ScCoO₃ [C2/m, monoclinic] was studied in ML-r2SCAN, where its energy offset between the first and second valence bands equals 0.120 eV.

SnAl₃Mg₃Ge [Cmcm, orthorhombic] was studied in ML-r2SCAN, where its volume-specific absorption cross-section σ_abs/V of a small sphere in H₂O (700–1350 nm) equals 2.76 μm²/μm³.

Within ML-r²SCAN+rVV10, YSr₆Se₂I₃ [C2/m, monoclinic] is found to have a mean atomic volume of 36.8 Å³ per atom.

BaAlO₄B [Pccn, orthorhombic] was studied in ML-HSE06, where its electronic contribution to the polarizability equals 8.6 Å³ per formula unit.

Mn2Tl4H3Br9 [P21/c] was studied in ML-r²SCAN+U+rVV10, where its magnetic polarization J equals 0.005 T.

AlZnAg₂Cu₄ [R-3m, rhombohedral] was studied in ML-r2SCAN, where its R at λ = 550 nm equals 74.5 %.

Np₇NaI₈Cl₄₂ [Cmce, orthorhombic] was studied in ML-r²SCAN+rVV10, where its splitting between the top valence band and the next same-spin band equals 0.008 eV.

Within ML-r²SCAN shifted to the HSE06 gap, GdAgCaS₃ [C2/m, monoclinic] is found to have an ideal solar cell efficiency η (thickness L = 0.5 μm, direct absorption) of 12.3 %.

Within ML-r2SCAN, Ag₂CuSiSb [P2₁/m, monoclinic] is found to have an average speed of sound of 1.92 km/s.

Within ML-r²SCAN+rVV10, TlYS₂ [R3m, rhombohedral] is found to have an electron effective mass along the c axis of 1.12 m_0.

AuPd₂Ge₃ [Fmmm, orthorhombic] was studied in ML-r2SCAN, where its estimated band-gap energy (incl. SOC) equals 0.00 eV.

Within ML-r²SCAN+U, NiVAs₂O₈ [P2₁/m, monoclinic] is found to have a bandgap pressure coefficient α_P of -11 meV/GPa.